Estimates, from a fitted model

Columns: ML-estimated thermal conductivity [W/(cm K)]; ML-estimated bulk modulus K [GPa]; ML-estimated melting point T_m [kelvins]
InW3N7 = 0.084 144 1563
SrLu2Se4 (space group Pnma) = 0.0171 60 1856
Rb2Pd3S4 = 0.0189 24.3 1102
AgYF4 (space group I41/a) = 0.0162 83 1143
BaAl2As2O8F2 = 0.0261 74 1446
NaAg3Se2 = 0.00356 43.2 1052
Zr0.88Ti0.12CoSb = 0.115 133 1865
K2ZrTeO6 = 0.064 149 1942
B2Te3 = 0.067 23.2 883
Li5InSe4 = 0.0284 33.9 1268
Rb1.25Cs0.75O (space group R-3m) = 0.0111 22.0 808
MnBi3 = 0.069 38.8 667
CsCdBi4 = 0.054 27.5 675
YNi3B = 0.242 150 1600
Si2B2O7 = 0.084 80 1220
ScSbO = 0.178 77 1610
In2Ag6Sb2Se11 = 0.00302 51 904
Pr(OsSi3)4 (space group Im-3) = 0.080 186 1898
CsLi2F3 = 0.0125 33.4 877
Li5EuC4SeS7N2 = 0.0168 26.2 878
InP0.92Sb0.08 = 0.164 67 1204
RbCo2Si2F13 = 0.0189 34.3 834
Pb3CaSn2O6 = 0.0164 31.2 1138
Mg0.25Cd0.75Te = 0.0223 40.0 1244
Cu4ErBi3O10 = 0.0152 92 1358
Mg3Al2Ge0.09Si2.91O12 = 0.0407 169 1911
Zn0.46Be0.54Se = 0.088 76 1645
Ca3O2 (space group Ia-3) = 0.080 67 1770
Zr0.1Ti0.9CoSb = 0.148 136 1724
Ag3PSe3 = 0.00313 30.0 784
Ho3NiSb5As = 0.093 79 1490
Zr0.74Ti0.26NiSb = 0.060 121 1710